Machine-learning estimates, not calculations

Crystal	Method	Work of separation [J/m²]
V3S(101)/AuSn(10-10) junction	surrogate r²SCAN+rVV10	2.3
SiO2(100) (P4_32_12)/Ba2Bi2O5(10-1) junction	surrogate r²SCAN+rVV10	1.8